Machine-learning estimates, not calculations

| Compound | Theory | Remark | Work per unit area to separate the interface into two free surfaces [J/m^2] |
|---|---|---|---|
| hexagonal C(0001)/cubic CoGa(110) | estimated r²SCAN+rVV10 | - | 0.33 |
| fcc Al(100)/cubic LaMg(100) | estimated r²SCAN+rVV10 | - | 2.21 |
| cubic MgAu(100)/cubic PtAl(100) | estimated r²SCAN+rVV10 | - | 2.4 |
| hexagonal Zr3Al3C5(0001)/γ′-Cu3Al(100) | estimated r²SCAN+rVV10 | - | 2.53 |
| cubic TbHg(100)/trigonal SiTe2(01-11) | estimated r²SCAN+rVV10 | - | 2.54 |
| hexagonal Sc5Ge3(10-10)/bcc Li(110) | estimated r²SCAN+rVV10 | - | 1.64 |
| Fm-3m Pt(111) on Cmc21 BaMgF4(010) | estimated r²SCAN+rVV10 | this method failed a lab check: work of separation | 0.52 |
| Fd-3m NdPt2(100) on I4/mmm Pt2Si(112) | estimated r²SCAN+rVV10 | - | 3.17 |
| hexagonal AuSn(10-11)/monoclinic TaSe3(10-1) | estimated r²SCAN+rVV10 | - | 0.51 |
| Fm-3m Pd(100) on I4/mcm Ir3Si(101) | estimated r²SCAN+rVV10 | - | 4.24 |
| L-Mg2NF(001)/tetragonal Bi2OS2(001) | estimated r²SCAN+rVV10 | - | 0.77 |
| hexagonal Nb2GaC(0001)/fcc Au(110) | estimated r²SCAN+rVV10 | - | 3.89 |